Surrogate-model predictions for real and hypothetical materials (not first-principles results):

When amorphous Ge36As7Se57 is calculated with ML-r²SCAN+rVV10 (remark: a learned potential made the glass), the formation energy per atom (E<sub>form</sub>) is -0.15 eV atom⁻¹.
When a-Sb<sub>0.08</sub>P<sub>0.06</sub>Te<sub>0.86</sub> is calculated with ML-r²SCAN+rVV10 (remark: a learned potential made the glass), the formation energy per atom (E<sub>form</sub>) is 0.12 eV atom⁻¹.